Machine-learning estimates (not calculations).

ML-r²SCAN run on RhAg4In6 in P63/mmc finished: shear modulus μ = 26.1 GPa
ML-r²SCAN run on Al4SiAs2Te in P-1 finished: hole effective mass mh* = 0.57 m0
ML-r2SCAN+rVV10 run on rhombohedral Ni3Se2(10-11)/orthorhombic Zn2SnO4(001) [spinel (100)] interface (remark: this method failed a lab check) finished: ideal work of separation = 0.95 J m⁻²
ML-r²SCAN run on amorphous HfO2 with a crystalline NbTiN2 overlayer, with 2 interfacial O atoms per nm² (remark: a learned potential made the glass; this method failed a lab check) finished: Φm,eff = 4.41 eV